ML-r²SCAN+rVV10 predicts that amorphous Al47Si41N12 oxide (remark: a learned potential made the glass) has an elastic modulus of 94 GPa.
ML-r²SCAN with HSE06 band edges predicts that the Fe3Si/N-terminated diamond(100) contact (remark: this method failed a lab check) has an n-type Schottky barrier of 3.1 eV.
ML-DFT (r2SCAN) gives SnTa3Se6 (P63/mcm) an electron-phonon resistivity at 300 K of 97 uOhm cm.
ML-DFT (r2SCAN) predicts that Ca3Ti3O6(BO3)2 (P31m) has an E_form of -3.2 eV per atom.